Machine-learning estimates for real and hypothetical materials (not first-principles results).

aluminum antimonide–In0.3125Al0.6875As0.875P0.125 heterointerface on GaSb(001) by ML-HSE06 with spin–orbit coupling (remark: this method failed a lab check) → barrier height for electrons going from AlSb to In0.3125Al0.6875As0.875P0.125 -0.6 eV
Al0.8125Ga0.1875As–In0.3125Al0.6875As0.25P0.75 heterointerface on GaAs(001) by ML-HSE06 with spin–orbit coupling (remark: this method failed a lab check) → barrier height for electrons going from Al0.8125Ga0.1875As to In0.3125Al0.6875As0.25P0.75 -0.2 eV
In0.625Al0.375As–In0.875Ga0.125As0.875P0.125 heterointerface on GaAs(001) by ML-HSE06 with spin–orbit coupling (remark: this method failed a lab check) → barrier height for electrons going from In0.625Al0.375As to In0.875Ga0.125As0.875P0.125 -0.5 eV
GaAs0.625Sb0.375–In0.9375Ga0.0625As heterointerface on GaAs0.3125P0.6875(001) by ML-HSE06 with spin–orbit coupling (remark: this method failed a lab check) → barrier height for electrons going from GaAs0.625Sb0.375 to In0.9375Ga0.0625As -0.7 eV